Properties predicted by machine learning for possibly hypothetical materials (not first-principles results):

compound, symmetry, method, valence-band hole effective mass [mₑ]
Fr14Ca8AlH33, R-3m, ML-r2SCAN meta-GGA, 2.07
rhombohedral Na2SrPbBr3Cl3, No. 146, ML-r2SCAN+rVV10, 3.05
orthorhombic CoI2O8, No. 40, ML-r2SCAN+U, 13.4
monoclinic Rb2SrThS4, No. 10, ML-r2SCAN+rVV10, 1.42
Ba2La2Ge4O13, P-1, ML-r2SCAN meta-GGA, 13.7
hexagonal Cs8NaLi3Cl12, No. 194, ML-r2SCAN+rVV10, 7.6
triclinic C9H14Cl4, No. 2, ML-r2SCAN+rVV10, 8.7
tetragonal KLi2PO4, No. 121, ML-r2SCAN+rVV10, 4.2
triclinic KZnCuHF8, No. 1, ML-r2SCAN meta-GGA, 13.3
Sr24CrHf5O36, P-3m1, ML-r2SCAN meta-GGA, 19.1
orthorhombic YBO2Se, No. 36, ML-r2SCAN meta-GGA, 0.76
monoclinic Cs3RbNa2H6, No. 12, ML-r2SCAN+rVV10, 1.27